Approximate values: calculated results with some random noise added.

Based on approximate HSE06 + SOC, the valence-band edge of Cd0.75Mg0.25S above that of Si0.0625Ge0.9375 for the CdxMg1−xS (x = 0.75)–Si1−xGex (x = 0.9375) heterointerface on MgS0.9375Te0.0625(110) is estimated at about -2.23 eV.
In this work, the valence-band edge of Ba0.5Pb0.5SnO3 above that of PbSnO3 for the BaxPb1−xSnO3 (x = 0.5)–PbSnO3 heterointerface on Ba0.5Pb0.5SnO3(001) at the approximate dielectric-dependent hybrid + SOC level is about -0.3 eV.
The value we adopt for the approximate HSE06 + SOC valence-band edge of GaAs above that of MgS of the GaAs–MgS heterointerface on GaAs(110) is about 2.66 eV.
In approximate HSE06 + SOC, the valence-band edge of Si0.625Ge0.375 above that of Si0.9375Ge0.0625 associated with the Si1−xGex (x = 0.375)–Si1−xGex (x = 0.0625) heterointerface on Si(110) is 0.5 eV.
In the case of the InAs1−xPx (x = 0.5625)–InxGa1−xAs (x = 0.625) heterointerface on AlP0.3125Sb0.6875(001), the valence-band edge of InAs0.4375P0.5625 above that of In0.625Ga0.375As from approximate HSE06 + SOC is about -0.4 eV.
Approximate HSE06 + SOC puts the valence-band edge of Al0.875Ga0.125N above that of AlN for the AlxGa1−xN (x = 0.875)–AlN heterointerface on AlN(10−10) (remark: this method failed a lab check: barrier for holes) at -0.2 eV.
With the approximate HSE06 + SOC functional, the valence-band edge of In0.25Al0.75As above that of GaAs for the InxAl1−xAs (x = 0.25)–GaAs heterointerface on GaAs(001) works out to -0.23 eV.
Method: approximate HSE06 + SOC; property: valence-band edge of InP above that of Zn0.25Mg0.75Se; structure: the InP–ZnxMg1−xSe (x = 0.25) heterointerface on InP(110); value: about 1.17 eV.
For the In0.8125Al0.1875As0.25P0.75–InxAl1−xAs (x = 0.5625) heterointerface on InP(001), the valence-band edge of In0.8125Al0.1875As0.25P0.75 above that of In0.5625Al0.4375As at the approximate HSE06 + SOC level of theory is -0.3 eV.
Here the valence-band edge of LaScO3 above that of Ba0.5Sr0.5TiO3 for the LaScO3–BaxSr1−xTiO3 (x = 0.5) heterointerface on LaGa0.5Sc0.5O3(001) is given by approximate dielectric-dependent hybrid + SOC as about -0.13 eV.
We report the approximate HSE06 + SOC valence-band edge of AlSb above that of Al0.5Ga0.5Sb for the AlSb–AlxGa1−xSb (x = 0.5) heterointerface on InAs(110) as about -0.22 eV.
